{"compound": "Cs4RbH5", "space_group": "R-3m", "method": "ML-r²SCAN+rVV10", "hole effective mass in the ab plane [m_e]": 0.89}
{"compound": "Ba4SiP4", "space_group": "P-43n", "method": "ML-r²SCAN", "minimum lattice thermal conductivity [W/m·K]": 0.499}
{"compound": "Co(0001)/C54-type TiSi2(010) stack", "method": "ML-r²SCAN+rVV10", "remark": "this method failed a lab check", "adhesion work (no more than twice the surface energy of the metal) [J/m²]": 3.74}
{"compound": "SiC", "space_group": "P3m1", "system": "interstitial H, in the growth that favours it most", "method": "ML-r²SCAN with HSE06 band edges", "remark": "further charges may be stable", "energy of formation for net charge +1 with the electron chemical potential at the VBM [eV]": 1.17}